Estimates, from a fitted model

For each compound: ML-estimated formation enthalpy [eV/at.]; ML-estimated highest phonon frequency [cm⁻¹]; ML-estimated volume per atom [Å³ per atom]; ML-estimated bulk modulus K [GPa]
Eu1 Ge1 O3: -2.65 680 13.4 129
O4 Ru1 Te1: -1.13 789 12.8 77
BiSI0.2Cl0.8: -0.64 309 26 29.2
Cs2Na3InGe2S8: -1.10 443 27 23.2
Cl6 La1 Na3: -2.35 249 26 22.4
Er0.9Yb0.1Bi: -0.96 144 30 63
Ca3 Cu1 Ga2 S6 Se1: -1.51 407 21 57
Ti0.98Pd0.02O2: -3.23 823 10.7 212
In2 Mg1 Pd1 (Cmcm): -0.49 238 19.7 76
Gd3 K1 Sb4 Zn1: -0.96 196 30 39.8
Li3B6BrO13: -2.35 1369 10.2 65
Co2 Os1 Sn1: 0.03 213 13.8 231
Rh7Si3: -0.68 392 13.2 232
Li5 Lu1: 0.03 339 23 17.2
As3Fe2 (C2/m): -0.21 319 14.9 105
Cu4Tc2P2O13: -1.57 1155 12.3 57
I3 Tl1: -0.34 153 41 10.3
HgAl0.6Ni4.4: -0.16 325 12.5 162
Cl1 S1 Sb1: -0.62 338 25 24.3
Ce2As: -1.10 159 28 57
Nb1 P12 Se5: -0.25 555 23 21.6
Sb0.82Bi0.18SI: -0.34 303 30 21.1
PtPb3: -0.17 124 25 66
Bi2 Ni1: -0.02 179 23 54